Estimated by a model fitted to DFT

m-HfO2, Ni at a site normally held by Hf immediately neighbouring substitutional F on the O site
functional: ML-predicted HSE06
remark: shallow levels aren't counted
-1/-2 charge-state transition energy above the VBM: 4.84 eV